Surrogate-model predictions

formula; functional; remark; work of separation [J/m²]
Hf5Si3 (0001)/Al (110); surrogate r2SCAN+rVV10; -; 3.39
VB (111) (CrB structure) with a Mg (0001) overlayer; surrogate r2SCAN+rVV10; this method has passed no lab check, and failed one on pairs that react; 2.36
hexagonal NbN (10-11)/hexagonal Co (10-11); surrogate r2SCAN+rVV10; -; 4.01
Pt3Ge (112)/Bi2O2Se (103); surrogate r2SCAN+rVV10; this method failed a lab check: work of separation; 1.46
P63/mmc Be(0001) on Immm K2PtS2(011); surrogate r2SCAN+rVV10; this method failed a lab check: work of separation; 0.52
PdCoO2 (0001)/Ge (110); surrogate r2SCAN+rVV10; this method failed a lab check: work of separation; 3.99
R-3m LiRhO2(10-14) on C2/m Lu2Si2O7(010); surrogate r2SCAN+rVV10; -; 1.39
Al2SiO5 (001) (andalusite structure) with a RuAl (110) overlayer; surrogate r2SCAN+rVV10; this method failed a lab check: a work of adhesion's change between two substrates; 1.19